# Learned estimates of DFT results for real and hypothetical materials (not first-principles results)

ML-DD-RSH-CAM gives an interstitial Cu atom in GaAsO₄ in P3₁21, No. 152 (remark: further charges may be stable) an acceptor ionization energy (0/1-) of 7.33 eV.
ML-HSE06 predicts that Mg on Ge's site in CaGe2O5 in P-1 (remark: further charges may be stable) has an acceptor ionization energy (0/1-) of 1.15 eV.
ML-r²SCAN with HSE06 band edges gives As-site C in AgCu₂AsS₄ in I4̄2m, No. 121 (remark: further charges may be stable) an acceptor ionization energy (0/1-) of 0.08 eV.
ML-HSE06 predicts that Zn-site Li in YCuZnAs₂ in P3m1, No. 156 (remark: further charges may be stable) has an acceptor ionization energy (0/1-) of 0.01 eV.